Estimates, from a fitted model

compound | ML-estimated atomic volume Ω [Å³ per atom]
MnIr0.75NiSb 15.0
SrNi2Eu intermetallic 25
In7AlP8 25
Li2CuH4S2O10 9.6
K2Zr2Sb2O 26
ErSc intermetallic 28
Cu2H3C2SBrN4 13.2
O6PdPtSr 13.6
neodymium tungsten boride (NdW4B) 16.4
lead tungsten chloride (PbW3Cl7) (Pn-3, No. 201) 26
Dy3Mg8Nb4Sb3O27 12.3
Sr2Co0.16Fe0.84Te0.89O6 12.4
Sb2Pd3S2 19.5
potassium arsenide (K3As7) 31
europium titanium oxide (EuTi3O9) 11.4
Ag3GdGa3B12S12I 18.9